According to ML-DFT-r2SCAN, the (130) surface of Ba2ZnHfS5 (Cmc21) (from the bulk band edges) has a VBM depth below vacuum of 5.27 eV.
According to ML-DFT-r2SCAN, a (110)-oriented surface of tin(IV) pyrophosphate (SnP2O7) (No. 2) (from the bulk band edges) has a VBM depth below vacuum of 9.53 eV.